Estimates, from a fitted model

Table. ML-estimated band gap [eV].
Li₂W₃FeO₈ 0.86
K₂Hg₃Te₄ 1.48
In₀.₁Ga₀.₉As 1.26
Si(SeO₃)₂ 5.75
NbCuSe₃ 0.83
Hg0.85Ba0.15Se 0.95
Cs₂CuGeSe₄ 1.68
Li₂In₂Ge₀.₇Si₀.₃Se₆ 2.38
LiHgN 0.77
Ni₀.₉₇Bi₀.₀₃O (space group No. 225) 3.63
Pb₀.₉Ba₀.₁SnF₄ 4.32
BiIn₂Al₀.₈Ga₀.₂Se₆ 1.50
RbSi₈BO₁₈ 7.67
Mo₀.₇₆Sb₀.₂₄S₂ 1.46
K₂WCl₃F₃ (space group No. 225) 1.93
Cs₃Nb₉(SeO₈)₄ 3.36
MoS₀.₄O₁.₆ (space group No. 194) 1.90
Cs₂ZrTe₁.₂Se₁.₈ 1.59
Cd₂TeSe 1.44
Ba₂Sb₂S₃Te₂ 1.24
Sn₀.₇₂Cu₀.₂₈O₂ 2.09
GdTmSe₃ 1.50
S0.01Se0.99 1.93
Rb₀.₄₈Na₀.₅₂SbSe₂ 1.51